Surrogate-model predictions

crystal; symmetry; system; method; energy barrier for diffusion (excluding formation) [eV]
SiC; F-43m; yttrium migration by the vacancy mechanism, 3C, on C's site, paired with a vacancy of C, charge -2; estimated r2SCAN; 4.72